Q: What does ML-HSE give for the monoclinic Ba3Sr2CaGa2NiP6 (010) surface (space group C2/m) (from the bulk band edges)?
A: The ionization potential is 2.9 eV.

Q: What does ML-HSE give for the (101) surface of Al4CuSn2Ge3P7 (space group P-1) (from the bulk band edges)?
A: The ionization potential is 5.0 eV.

Q: What does ML-HSE give for the (010) surface of Na9DyC3O10F4 (space group P21/m) (from the bulk band edges) (remark: 4f levels left out)?
A: The ionization potential is 5.8 eV.

Task: estimate the ML-r2SCAN+rVV10 result for the cubic lead disulfide (100) surface (space group Pa-3) (from the bulk band edges).
Answer: ionization potential 4.3 eV